{"formula": "Rh₂P(110)/BaCO₃(101) interface", "xc": "ML-r2SCAN+rVV10 with HSE06 band edges", "remark": "this method failed a lab check", "electron barrier [eV]": 3.1}
{"formula": "W₂B(001)/Gd₃NbO₇(010) interface", "xc": "ML-r2SCAN+rVV10 with HSE06 band edges", "remark": "this method failed a lab check; 4f levels left out", "electron barrier [eV]": 1.5}
{"formula": "LaCuO₃(01-12)/K₃Sb(0001) interface", "xc": "ML-r2SCAN+rVV10 with HSE06 band edges", "remark": "this method failed a lab check", "electron barrier [eV]": 0.4}
{"formula": "Re(10-10)/KI(100) interface", "xc": "ML-r2SCAN+rVV10 with HSE06 band edges", "remark": "this method failed a lab check", "electron barrier [eV]": 1.6}